Machine-learning estimates, not calculations

3C-SiC (F-43m, no. 216), nickel at an interstitial site neighboring a gallium dopant on a carbon site by surrogate DFT-HSE06 → complex binding energy for Ga<sub>C</sub><sup>0</sup> + Ni<sub>i</sub><sup>+</sup> -> (Ga<sub>C</sub>-Ni<sub>i</sub>)<sup>+</sup> (positive means attraction) 1.12 eV